Machine-learning estimates, not calculations

crystal	symmetry	system	theory	remark	result
hafnon, HfSiO4	-	Sc_Si-V_Si pair	ML-HSE06	shallow levels aren't counted	(-1/-2) level measured from the valence band maximum 2.61 eV
ZrO2	P21/c	Co migration by the interstitial mechanism, monoclinic, charge 0	ML-predicted HSE06	-	migration enthalpy 2.04 eV
wurtzite AlN	P63mc	Y on Al's site next to interstitial Be	ML-HSE06	shallow levels aren't counted	E(+2/0) − E_VBM 3.84 eV
α-Al2O3	-	nearest-neighbour pair of the H interstitial and the S-on-O substitution	ML-HSE06	-	binding energy (positive if they attract) (S_O(+4) + H_i(+1) → S_O–H_i(+5)) -0.99 eV
ZnSe	-	C_Se-V_Se pair in the -2 charge state, zinc-blende	estimated r2SCAN	-	rate-limiting migration barrier 2.28 eV
2H-MoS2	P63/mmc	complex of Ge substituting for Mo and Se replacing a S atom	estimated HSE06	-	binding energy associated with Ge_Mo(-2) + Se_S(0) → Ge_Mo–Se_S(-2) -0.05 eV
BAs	F-43m	substitutional Zr on the B sublattice diffusing with a B vacancy with charge -1, zinc-blende	estimated HSE06	-	energy barrier for diffusion (excluding formation) 3.84 eV
silicon	-	complex of gallium at a silicon site and a phosphorus atom occupying a silicon site	estimated HSE06	-	association energy for Ga_Si(-1) + P_Si(+1) → Ga_Si–P_Si(0) 0.78 eV
baddeleyite-type HfO2	-	complex of substitutional Lu on the Hf sublattice and a vacant Hf site	ML-predicted HSE06	shallow levels aren't counted	energy of the -1/-3 transition above the valence band top 2.18 eV
Hf0.5Zr0.5O2 in hafnia's polar orthorhombic form, with Hf and Zr in alternate (001) planes	-	Li replacing a Zr atom next to a P_Hf substitution	surrogate HSE06	-	complex binding energy with E_F at the conduction band's bottom -0.73 eV
2H-WSe2	P63/mmc	Mg on W's site next to a vacancy of Se	ML-HSE06	-	binding energy (positive if they attract) (Fermi level at the conduction band's bottom) 0.32 eV
cuprite Cu2O	-	Cu vacancy paired with a C atom at an interstitial site	ML-estimated HSE06	-	pair binding energy at total charge 0 2.66 eV
zircon, ZrSiO4	-	S_O-Zn_Si complex	estimated HSE06	shallow levels aren't counted	location of ε(+2/0) above the valence band edge 1.99 eV
rhombohedral LaAlO3	-	complex of a single Mo atom replacing Al and one In atom in place of a host Al atom at nearest-neighbour separation	ML-estimated HSE06	shallow levels aren't counted	E(+1/0) − E_VBM 4 eV
Nb	-	N(Nb) diffusing via V(Nb), bcc	ML-r2SCAN	-	migration barrier 1.2 eV
In0.5Ga0.5As, with In and Ga in alternate (001) planes (the real alloy is mostly random)	-	nearest-neighbor pair of a Li_i interstitial and a Ba atom occupying an In site	ML-predicted HSE06	-	complex binding energy for total charge 0 0.46 eV
litharge-type SnO	-	N on O's site next to N on O's site	ML-predicted HSE06	-	binding energy (positive if they attract) (N_O(-1) + N_O(-1) → N_O–N_O(-2)) -0.19 eV
4H-SiC	-	first-neighbour pair formed by a single Al atom replacing C and the F_C substitutional defect	ML-predicted HSE06	-	reaction energy gain for Al_C(-1) + F_C(+1) → Al_C–F_C(0) 1.74 eV
zinc-blende AlAs	F-43m	Mo occupying one Al site and an extra H atom between lattice sites on neighbouring sites	ML-predicted HSE06	shallow levels aren't counted	ε(+1/0) referenced to the valence band edge 0.82 eV
C	Fd-3m	complex of nitrogen replacing a carbon atom and an O_C substitution	ML-HSE06	shallow levels aren't counted	transition level above valence band (+1/0) 2.21 eV
hexagonal GaN	-	nearest-neighbor pair of an extra, interstitial K atom and substitutional Cu on the Ga sublattice	surrogate HSE06	-	complex binding energy for total charge 0 0.89 eV
wurtzite BeO	-	Na at an interstitial site directly beside Li on the Be sublattice	surrogate HSE06	-	binding energy of the -2 complex -0.15 eV
crystalline InGaZnO4, with Ga and Zn ordered in rows	-	Ag on the Zn site next to Zn substituting for Ga	ML-HSE06	-	binding energy for all-neutral constituents 0.26 eV
ZnTe	-	F interstitial carrying total charge +1, zinc-blende	ML-estimated r2SCAN	-	diffusion barrier 0.74 eV